Estimates, from a fitted model

For each compound: ML-estimated formation energy [eV per atom]; ML-estimated volume modulus [gigapascals]; ML-estimated atomic volume [Å³]; ML-estimated Debye temperature [kelvins]
ClBr | -0.12, 7.5, 30.6, 128
Eu5Pt2 | -0.72, 32.6, 32.6, 142
LiSrN | -0.60, 60, 17.35, 372
Ba3Dy2MoO9 | -3.21, 129, 15.34, 400
ScOs2.24Si1.76 | -0.70, 231, 14.75, 352
Nb8.1Pt4.9 | -0.48, 250, 16.71, 305
MgTeO4 | -1.88, 154, 10.98, 574
KAgSe4 | -0.41, 19.6, 27.8, 157
Cd2N6 | 0.53, 38.6, 14.73, 237
KTcS4 | -0.72, 17.3, 25.3, 194
GeSe5 (Cmcm) | -0.12, 16.2, 27.0, 159
Rb3PdI7 | -0.97, 11.1, 42.4, 101
Hf0.2Zr0.8Br2.87 | -1.62, 17.6, 31.0, 152
Hg3Bi2 (P-3m1) | 0.00, 34.9, 28.3, 88.5
Cs4Dy3PbCl15 | -2.33, 17.6, 32.8, 152
LuBe5 | -0.18, 105, 11.23, 622
Zn3FeS3O10 | -1.58, 63, 13.24, 379
Ta5Sb3 | -0.23, 136, 19.76, 237
Tb4B6O15 | -3.32, 182, 10.25, 616
Ta1.0716Nb0.0564Se2 | -0.91, 49.9, 21.4, 202
LiBCl4 | -1.45, 9.8, 23.2, 190
RbFe(WO4)2 (C2/m) | -2.12, 41.5, 16.92, 260
YBrO | -3.31, 42.9, 20.2, 261
ICl4 | -0.33, 8.6, 30.1, 135